ML-r²SCAN predicts that monoclinic Mg3In2Al2 (space group C2/m) has a rigidity modulus of 19.0 GPa.
ML-r²SCAN gives orthorhombic Ni2AuAl (space group Pmmn) a rigidity modulus of 55 GPa.
ML-r²SCAN gives Hf3ZrNb2Al2 (space group Pmmm) a rigidity modulus of 54 GPa.
ML-GGA-PBEsol predicts that trigonal Na14Ti7O12Cl9 (space group P-3m1) has a rigidity modulus of 32.4 GPa.
ML-r²SCAN predicts that tetragonal MnCo3Al4 (space group I4/mmm) has a rigidity modulus of 103 GPa.
ML-r²SCAN predicts that rhombohedral Tl3ErSe3 (space group R-3) has a rigidity modulus of 12.8 GPa.
ML-r²SCAN predicts that hexagonal Na16Sc3Sb4H3Se5 (space group P-6m2) has a rigidity modulus of 20.4 GPa.
ML-r2SCAN+rVV10 predicts that monoclinic Sb4H4N4Cl2 (space group P21/c) has a rigidity modulus of 11.4 GPa.
ML-r²SCAN predicts that orthorhombic TiMn3CrCo5 (space group Pmmn) has a rigidity modulus of 110 GPa.
ML-r²SCAN predicts that ScNbNiAl3 (space group I4/mmm) has a rigidity modulus of 86 GPa.
ML-r²SCAN gives trigonal Th3P2Te (space group P-3m1) a rigidity modulus of 45.0 GPa.
ML-r²SCAN gives Y3Ag2HS5 (space group P3m1) a rigidity modulus of 22.3 GPa.